Surrogate-model predictions

Within ML-estimated r2SCAN, W migration by the vacancy mechanism in SiC (P63mc) (4H, on Si's site, paired with a vacancy of Si, charge 0) is found to have an energy barrier for diffusion (excluding formation) of 4.98 eV.
Within ML-estimated r2SCAN, diffusing Br interstitials, q = +3 in TiO2 (anatase) is found to have an activation energy for migration of 1.33 eV.
Within estimated r2SCAN, W hopping via vacancies in Ge (Fd-3m) (diamond-cubic, on Ge's site, paired with a vacancy of Ge, charge +2) is found to have a diffusion barrier of 1.69 eV.
Within surrogate r2SCAN, the -1 state of As_Sc–V_Sc pair in Sc2O3 (bixbyite) is found to have a migration barrier of 2.64 eV.
Pd_int with charge +1 in wurtzite GaN was studied in estimated HSE06, where its diffusion barrier equals 0.67 eV.
Within estimated HSE06, Ru interstitial in charge state +1 in zinc-blende CdTe is found to have an activation energy for migration of 0.64 eV.